The numbers that follow are not calculations or measurements: all are machine-learned estimates of what the specified method would give. Some random noise has been added.

Note that the estimated r²SCAN segregation energy (final minus initial energy as the dopant leaves the semiconductor interior for the best interface site) for indium on the Si sublattice at the junction of Ti2AlN and Si(110) (remark: an idealized interface) is -1.4 eV.
Checked the estimated r²SCAN interface segregation energy (referenced to the dopant inside the semiconductor, negative if the best interface site attracts it) for an interstitial cobalt atom at the interface that Ge(111) forms with ZrGe (FeB type) (remark: an idealized interface) and got about -1.6 eV.
The interfacial segregation energy (energy at the preferred interface site, taking the semiconductor interior as zero) obtained with estimated r²SCAN for the NbB2/Ge(100) interface with the Ti_i defect (remark: an idealized interface) is about -3.3 eV.
For substitutional aluminum on the Si site at the junction of HfNi2Si2 and Si(111) (remark: an idealized interface), estimated r²SCAN gives the segregation energy as -0.9 eV.
Our estimated r²SCAN estimate of the best-site segregation energy for hydrogen at an interstitial site in the interfacial region of NiSi/Ge(100) (remark: an idealized interface) is -0.99 eV.
We consider interstitial sodium at the interface of Ge(100) with an overlayer of Sc5Si3 (remark: an idealized interface), for which the estimated r²SCAN segregation energy (final minus initial energy as the dopant leaves the semiconductor interior for the best interface site) is -1.49 eV.
For arsenic at a site normally held by Si sitting between the Y5Ge3 film and the Si(111) surface (remark: an idealized interface), the estimated r²SCAN interface segregation energy is -1.66 eV.
The value we adopt for the estimated r²SCAN interfacial dopant segregation energy of an extra nitrogen atom between lattice sites at the plane of contact between Sc3Si5 and SiGe(110) (remark: an idealized interface) is -2.87 eV.
The short answer is that the estimated r²SCAN segregation energy for sulfur at an interstitial site at the interface of Ge(111) with an overlayer of ScAs (remark: an idealized interface) is -2.1 eV.
For the segregation energy per atom (most stable interface position minus a position inside the semiconductor) of a single molybdenum interstitial at the buried interface of Pd-covered SiGe(110) (remark: an idealized interface), estimated r²SCAN yields -2.2 eV.
This section concerns the selenium-on-Si substitution located at the Si(111)/CaGe2 (CaSi2 type) boundary (remark: an idealized interface), whose minimum segregation energy (interface minus semiconductor interior, at the most favourable site) in estimated r²SCAN is about -1.6 eV.
Going by estimated r²SCAN, the interfacial segregation energy for nitrogen at an interstitial site at the plane of contact between ScZn12 and Si(111) (remark: an idealized interface) should be about -2.1 eV.
Estimated r²SCAN predicts the segregation energy (dopant energy at the best interface site minus that inside the semiconductor) for substitutional antimony at the interface that Si(110) forms with Mg (hcp) (remark: an idealized interface) to be about -0.97 eV.
For a single iron interstitial at the WSi2/Ge(100) interface (remark: an idealized interface), the solute segregation energy (energy with the dopant at its preferred interface site less that with it in the semiconductor) at the estimated r²SCAN level of theory is -4.1 eV.
Density functional theory with estimated r²SCAN puts the solute segregation energy (energy with the dopant at its preferred interface site less that with it in the semiconductor) for Pt3Si on SiGe(100) with phosphorus occupying one Si site at the interface (remark: an idealized interface) at about -0.8 eV.
For an extra zirconium atom between lattice sites in the interfacial region of ZrGe2 (C49)/Ge(100) (remark: an idealized interface), we find the estimated r²SCAN bulk-to-interface segregation energy to be about -3.5 eV.
Using estimated r²SCAN, we find that the segregation energy (minimum dopant energy over interface sites minus its energy within the semiconductor) for beryllium occupying one Si site at the interface that Si(100) forms with TaIr3 (remark: an idealized interface) is -2.4 eV.
Question: For the zinc-on-Si substitution at the junction of Pt2Ge and Si(100) (remark: an idealized interface), what is the dopant segregation energy in estimated r²SCAN? Answer: about -1.7 eV.
